Machine-learning estimates, not calculations

Crystal	Symmetry	Case	Method	Result
α-GaN	-	Y_Ga–Al_Ga	ML-predicted HSE06	binding energy Eb (energy released on pairing) for neutral pair from neutral constituents 0.03 eV
β-N4Si3	P63/m	O_i–Be_Si	ML-predicted HSE06	binding energy Eb (energy released on pairing) for EF = Ev + Eg/2 -0.05 eV
zinc-blende AsGa	F-43m	Sn_Ga–F_As	ML-predicted HSE06	binding energy Eb (energy released on pairing) for F_As (q = -2) + Sn_Ga (q = +1) → (F_As-Sn_Ga) (q = -1) 1.49 eV
HfZrO4	Pc	Al on Hf's site next to interstitial F, an ordered alloy	ML-HSE06	binding energy Eb (energy released on pairing) for EF = Ev + Eg/2 0.2 eV
β-Ga2O3	C2/m	Br on O's site next to Se on O's site	ML-predicted HSE06	binding energy Eb (energy released on pairing) for neutral pair from neutral constituents 0.09 eV
4H-CSi	-	N_Si–As_Si	ML-estimated HSE06	binding energy Eb (energy released on pairing) for As_Si (q = +1) + N_Si (q = +1) → (As_Si-N_Si) (q = +2) -0.33 eV
2H-Se2W	P63/mmc	Vac_Se–C_Se	surrogate HSE06	binding energy Eb (energy released on pairing) for neutral pair from neutral constituents 1.08 eV
monoclinic ZrO2	P21/c	Si on Zr's site next to interstitial Mn	ML-HSE06	binding energy Eb (energy released on pairing) for Si_Zr (q = -1) + Mn_i (q = -1) → (Si_Zr-Mn_i) (q = -2) 1 eV
zinc-blende GeSi	-	Se_Ge–Ru_Si, an ordered alloy	ML-HSE06	binding energy Eb (energy released on pairing) for p-type limit, EF = Ev 0.01 eV
diamond cubic Si	Fd-3m	vanadium interstitial paired with the K interstitial	ML-HSE06	binding energy Eb (energy released on pairing) for K_i (q = +1) + vanadium_i (q = 0) + e⁻ → (K_i-vanadium_i) (q = 0) 0.5 eV
alpha-quartz SiO2	P3221	I on O's site next to Zn on Si's site	ML-HSE06	binding energy Eb (energy released on pairing) for I_O (q = +1) + Zn_Si (q = +1) → (I_O-Zn_Si) (q = +2) 4.39 eV
w-AlN	-	Vac_Al–La_Al	estimated HSE06	binding energy Eb (energy released on pairing) for La_Al (q = 0) + Vac_Al (q = +1) → (La_Al-Vac_Al) (q = +1) 1.17 eV
GaInO4Zn	P2/m	Si_In–K_In, an ordered alloy	ML-estimated HSE06	binding energy Eb (energy released on pairing) for neutral pair from neutral constituents 3.22 eV
bixbyite In2O3	Ia-3	Li on In's site next to Zn on In's site	ML-HSE06	binding energy Eb (energy released on pairing) for Li_In (q = +1) + Zn_In (q = 0) → (Li_In-Zn_In) (q = +1) 1.4 eV
monoclinic HfO2	P21/c	Cu_i–Nb_Hf	ML-HSE06	binding energy Eb (energy released on pairing) for neutral pair from neutral constituents 1.23 eV
α-Al2O3	-	C_i–Y_Al	ML-estimated HSE06	binding energy Eb (energy released on pairing) for Y_Al (q = 0) + C_i (q = -1) → (Y_Al-C_i) (q = -1) 0.61 eV